Crystal & Symmetry & System & Method & Remark & Result \\
\hline
amorphous HfAlOxNy (Hf:Al = 77:23, O:N = 70:30) & - & - & ML-r²SCAN & a learned potential made the glass & static relative permittivity 20 \\
Sc3NS3 & Pnma & - & ML-r²SCAN & - & electron effective mass 0.8 m_e \\
Sc2AsTe & P63/mmc & As_Te–Te_As double antisite, charge: 0 & ML-r2SCAN+rVV10 & - & formation energy of a close antisite pair 0.4 eV \\
Mn4InC3 & P63/mmc & - & ML-r²SCAN & - & elastic shear modulus 106 GPa \\
lithium phosphide & Fm-3m & at 300 K & ML-r²SCAN & - & monoisotopic lattice thermal conductivity 3 W m-1 K-1 \\
CrRh2(110) slab & Cmcm & - & an ML model of the study of adsorption in HSE06+D4 (starting from r2SCAN's structures) & - & E_ads of OH (HSE06+D4) -0.8 eV \\
V2O5 & C2/m & interstitial H & ML-r2SCAN+rVV10 with HSE06 band edges & further charges may be stable & transition level ε(+1/0) measured from the VBM 2.5 eV \\
gallium nitride & F-43m & interstitial Ga (Ga_i) diffusion, ion charge: 3, path: the easiest & ML-r2SCAN on a learned potential's paths & - & migration barrier 1.3 eV \\